Machine-learning estimates, not calculations

compound & symmetry & system & method & migration barrier [eV] \\
\hline
tetragonal ZrO$_{2}$ & - & Fe$_{i}$ diffusion, 3+ charge state & ML-predicted r²SCAN & 2.22 \\
hexagonal BN & - & Au$_{i}$ diffusion, neutral charge state & ML-HSE06 & 0.25 \\
zinc blende ZnSe & - & vacancy-assisted diffusion of substitutional Sn on Zn sites, neutral charge state & estimated HSE06 & 1.68 \\
wurtzite BeO & - & In$_{i}$ diffusion, 3+ charge state & ML-predicted r²SCAN & 1.89 \\
AlAs & F-43m & Ru migration by the interstitial mechanism, zinc-blende, charge 0 & ML-predicted r²SCAN & 0.99 \\
θ-Al$_{2}$O$_{3}$ & - & vacancy-assisted diffusion of substitutional Re on Al sites, 2- charge state & surrogate r²SCAN & 3.04 \\
zinc blende CdTe & - & vacancy-assisted diffusion of substitutional Ge on Cd sites, 2- charge state & ML-r²SCAN & 1.54 \\
Sc2O3 & Ia-3 & S migration by the interstitial mechanism, bixbyite, charge 0 & ML-estimated r²SCAN & 1.34 \\
GeO2 & P42/mnm & B migration by the interstitial mechanism, rutile, charge +3 & ML-estimated r²SCAN & 0.97 \\
ordered zinc blende In$_{0.5}$Ga$_{0.5}$As & - & B$_{i}$ diffusion, 1- charge state & ML-r²SCAN & 0.97 \\
WC-type TaN & - & vacancy-assisted diffusion of substitutional Sb on N sites & ML-predicted r²SCAN & 5.47 \\
zinc blende GaSb & - & Co$_{i}$ diffusion, 1+ charge state & estimated HSE06 & 0.49 \\
4H-SiC & - & vacancy-assisted diffusion of substitutional S on Si sites, neutral charge state & ML-predicted r²SCAN & 5.19 \\
ZnO & P63mc & In migration by the vacancy mechanism, wurtzite, on Zn's site, paired with a vacancy of Zn, charge -1 & ML-r²SCAN & 1.29 \\
tetragonal SnO & - & Ti$_{i}$ diffusion, 4+ charge state & ML-estimated r²SCAN & 1.05 \\
zinc blende ZnTe & - & Ge$_{i}$ diffusion, neutral charge state & ML-r²SCAN & 0.56 \\